Surrogate-model predictions for possibly hypothetical materials (not first-principles results):

ML-DFT-r2SCAN gives Mg in Al at 900 K a free energy change per solute atom on segregation from the bulk to grain boundaries of -0.31 eV.
ML-DFT-r2SCAN predicts that Sc solute in Co at 850 K has a free energy change per solute atom on segregation from the bulk to grain boundaries of -0.77 eV.
ML-DFT-r2SCAN predicts that In solute in Au at 650 K has a free energy change per solute atom on segregation from the bulk to grain boundaries of -0.25 eV.
ML-DFT-r2SCAN predicts that Pt solute in W at 700 K has a free energy change per solute atom on segregation from the bulk to grain boundaries of -1.73 eV.
ML-DFT-r2SCAN gives Ba solute in Ag at 600 K a free energy change per solute atom on segregation from the bulk to grain boundaries of -1.36 eV.
ML-DFT-r2SCAN gives As solute in Au at 700 K a free energy change per solute atom on segregation from the bulk to grain boundaries of -0.38 eV.
ML-DFT-r2SCAN gives Ru solute in Ni at 550 K a free energy change per solute atom on segregation from the bulk to grain boundaries of -0.23 eV.
ML-DFT-r2SCAN gives Zn solute in Ag at 900 K a free energy change per solute atom on segregation from the bulk to grain boundaries of -0.15 eV.
ML-DFT-r2SCAN predicts that Zr solute in Ru at 400 K has a free energy change per solute atom on segregation from the bulk to grain boundaries of -0.68 eV.
ML-DFT-r2SCAN gives Tl solute in Cu at 750 K a free energy change per solute atom on segregation from the bulk to grain boundaries of -0.73 eV.
ML-DFT-r2SCAN predicts that Be in W at 700 K has a free energy change per solute atom on segregation from the bulk to grain boundaries of -1.85 eV.
ML-DFT-r2SCAN predicts that Ru solute in Co at 600 K has a free energy change per solute atom on segregation from the bulk to grain boundaries of -0.23 eV.
ML-DFT-r2SCAN predicts that Hf solute in Ni at 800 K has a free energy change per solute atom on segregation from the bulk to grain boundaries of -0.88 eV.
ML-DFT-r2SCAN gives Au solute in Cu at 550 K a free energy change per solute atom on segregation from the bulk to grain boundaries of -0.33 eV.
ML-DFT-r2SCAN predicts that Ba solute in Ru at 600 K has a free energy change per solute atom on segregation from the bulk to grain boundaries of -1.92 eV.
ML-DFT-r2SCAN gives Ba solute in Cu at 450 K a free energy change per solute atom on segregation from the bulk to grain boundaries of -2.33 eV.
ML-DFT-r2SCAN predicts that Ru in Ni at 600 K has a free energy change per solute atom on segregation from the bulk to grain boundaries of -0.23 eV.
ML-DFT-r2SCAN predicts that I solute in Cu at 550 K has a free energy change per solute atom on segregation from the bulk to grain boundaries of -1.29 eV.
ML-DFT-r2SCAN predicts that Sc solute in Al at 900 K has a free energy change per solute atom on segregation from the bulk to grain boundaries of -0.36 eV.
ML-DFT-r2SCAN predicts that Mg solute in Pt at 900 K has a free energy change per solute atom on segregation from the bulk to grain boundaries of 0.06 eV.
ML-DFT-r2SCAN gives H solute in Ni at 800 K a free energy change per solute atom on segregation from the bulk to grain boundaries of -0.27 eV.
ML-DFT-r2SCAN gives Al solute in Ta at 700 K a free energy change per solute atom on segregation from the bulk to grain boundaries of -0.63 eV.
ML-DFT-r2SCAN gives C solute in W at 650 K a free energy change per solute atom on segregation from the bulk to grain boundaries of -2.83 eV.
ML-DFT-r2SCAN gives Bi solute in Pt at 800 K a free energy change per solute atom on segregation from the bulk to grain boundaries of -0.67 eV.
ML-DFT-r2SCAN predicts that Zr solute in Ru at 900 K has a free energy change per solute atom on segregation from the bulk to grain boundaries of -0.60 eV.
ML-DFT-r2SCAN gives Se solute in Ag at 600 K a free energy change per solute atom on segregation from the bulk to grain boundaries of -0.32 eV.
ML-DFT-r2SCAN predicts that Sr in Cu at 750 K has a free energy change per solute atom on segregation from the bulk to grain boundaries of -1.94 eV.
ML-DFT-r2SCAN predicts that V solute in Ir at 550 K has a free energy change per solute atom on segregation from the bulk to grain boundaries of -0.15 eV.
ML-DFT-r2SCAN gives H solute in Mo at 700 K a free energy change per solute atom on segregation from the bulk to grain boundaries of -0.83 eV.
ML-DFT-r2SCAN predicts that Ba solute in Pt at 400 K has a free energy change per solute atom on segregation from the bulk to grain boundaries of -2.00 eV.
ML-DFT-r2SCAN gives Pd in Au at 600 K a free energy change per solute atom on segregation from the bulk to grain boundaries of -0.06 eV.
ML-DFT-r2SCAN gives Zn solute in W at 450 K a free energy change per solute atom on segregation from the bulk to grain boundaries of -0.93 eV.